{"formula": "MgCuSi4Sn4O16", "sg": "R3, no. 146", "xc": "ML-r2SCANh", "electronic contribution to the dielectric constant": 3.56}
{"formula": "KBiO3", "sg": "R-3, no. 148", "xc": "ML-HSE06", "electronic contribution to the dielectric constant": 3.48}
{"formula": "Zn8CdHgTe10", "sg": "P21, no. 4", "xc": "ML-r2SCAN and r2SCAN+rVV10", "electronic contribution to the dielectric constant": 8.1}
{"formula": "NaCdBO3", "sg": "P-1, no. 2", "xc": "ML-r2SCANh", "electronic contribution to the dielectric constant": 2.83}
{"formula": "K2ZnTiSe4", "sg": "I-42m, no. 121", "xc": "ML-r2SCAN", "r2SCAN-calculated ε_inf": 5.27}
{"formula": "Ba3Sr9Te4Se8", "sg": "P3221, no. 154", "xc": "ML-r2SCAN and r2SCAN+rVV10", "electronic contribution to the dielectric constant": 5.05}
{"formula": "KScS2", "sg": "R-3m", "xc": "ML-r2SCAN", "electronic contribution to the dielectric constant": 5.12}
{"formula": "HfF4", "sg": "Fdd2", "xc": "ML-r2SCAN and HSE06", "electronic contribution to the dielectric constant": 2.40}
{"formula": "Y2In2Se5", "sg": "P3m1, no. 156", "xc": "ML-r2SCAN and r2SCAN+rVV10", "electronic contribution to the dielectric constant": 7.26}
{"formula": "inverse spinel NiAl2O4", "sg": "P4122, no. 91", "xc": "ML-r2SCAN+U and PBEsol+U", "electronic contribution to the dielectric constant": 3.64}
{"formula": "K3LaGe2O7", "sg": "P63/mmc, no. 194", "xc": "ML-r2SCAN", "electronic contribution to the dielectric constant": 2.80}
{"formula": "Y4Ti2W3O19", "sg": "P213, no. 198", "xc": "ML-r2SCANh", "electronic contribution to the dielectric constant": 3.64}
{"formula": "CaZrGe2O7", "sg": "C2", "xc": "ML-r2SCAN", "electronic contribution to the dielectric constant": 3.43}
{"formula": "Fr2BeF4", "sg": "P21", "xc": "ML-HSE06", "electronic contribution to the dielectric constant": 2.19}
{"formula": "pirquitasite (Ag2ZnSnS4)", "sg": "I-4, no. 82", "xc": "ML-r2SCAN", "r2SCAN-calculated ε_inf": 6.81}
{"formula": "BeGa2S4", "sg": "I-4, no. 82", "xc": "ML-r2SCAN", "r2SCAN-calculated ε_inf": 5.47}
{"formula": "TlBiO3", "sg": "Pnma, no. 62", "xc": "ML-PBE0", "electronic contribution to the dielectric constant": 6.31}
{"formula": "CaAgScTe3", "sg": "Cmcm, no. 63", "xc": "ML-r2SCAN and r2SCAN+rVV10", "electronic contribution to the dielectric constant": 10.3}
{"formula": "Li3Dy3Si4Te6S6", "sg": "C2, no. 5", "xc": "ML-r2SCAN", "electronic contribution to the dielectric constant": 6.46}
{"formula": "NiPbGeO4", "sg": "P212121, no. 19", "xc": "ML-HSE06", "electronic contribution to the dielectric constant": 4.23}
{"formula": "CaMnPb6O8", "sg": "P-62c", "xc": "ML-r2SCAN", "r2SCAN-calculated ε_inf": 5.95}
{"formula": "CaSiO2", "sg": "P21, no. 4", "xc": "ML-HSE06", "electronic contribution to the dielectric constant": 4.38}
{"formula": "K2YAgSe4", "sg": "P-1", "xc": "ML-r2SCAN and r2SCAN+rVV10", "electronic contribution to the dielectric constant": 6.96}
{"formula": "TiNiPd2O7", "sg": "P1, no. 1", "xc": "ML-r2SCAN", "r2SCAN-calculated ε_inf": 10.8}